Within ML-r²SCAN+rVV10, amorphous Ti69Cu31 oxide (remark: a learned potential made the glass) is found to have a density of 4.38 g/cm³.
I4/m Nb4N5(001) on Fm-3m NaBr(100) was studied in ML-r²SCAN+rVV10 (remark: this method failed a lab check), where its work of separation equals 0.48 J/m².
NaSr2Ge3O8(OH) (P-1) was studied in ML-r2SCAN, where its predicted band gap equals 4.16 eV.
Within ML-r²SCAN+rVV10, the cubic double perovskite Ba2ZnWO6(331) surface is found to have an ionization energy of 5.35 eV.
The (411) surface of RbHCl2 (I4/mcm) was studied in ML-r2SCAN, where its ionization energy equals 6.94 eV.
Within ML-r2SCAN, Be3(PO4)2 (R-3m, #166) is found to have an electronic permittivity of 2.69.
Li3Sb17Te27 (P1, #1) was studied in an ML model of an optimally tuned hybrid with spin-orbit coupling, where its predicted band gap equals 0.44 eV.
Within ML-PBEsol, the Zr5Si4(01-15) surface (R-3m, #166) is found to have a work function of 3.87 eV.
Within ML-r2SCAN, the interface between Ta3Ni and a-Al2O3, interfacial oxygen 4.5 nm⁻² (remark: a learned potential made the glass) is found to have a unrelaxed work of separation of 2.49 J/m².
monolayer MoS2 on Nb(110) was studied in ML-r²SCAN+rVV10, where its unrelaxed work of separation equals 2.29 J/m².
Within ML-r2SCAN, the LaPd2Zn4(101) surface (P42/mnm, #136) is found to have a surface energy of 1.19 J/m2.
non-crystalline GeTeSe (atomic ratio Ge:Te:Se = 32:51:17) was studied in ML-r²SCAN+rVV10 (remark: a learned potential made the glass), where its density equals 5.12 g/cm³.
the TiFe3Sn2(0001) surface (P63/mmc, #194) was studied in ML-RPBE, where its adsorption energy of C by RPBE equals 2.02 eV.
the a-SiO2/a-HfO2 interface with Ta–W oxide interlayer (cation ratio 75:25) was studied in ML-r2SCAN (remark: a learned potential made the glass; this method failed a lab check; the HfO2 is largely crystalline), where its threshold shift equals -0.226 V.
Y11NbF36 (P1) was studied in ML-r²SCANh, where its formation energy equals -3.92 eV/atom.
a NiB contact to BAs(001) was studied in ML-r2SCAN, where its interface energy equals 1.16 J/m².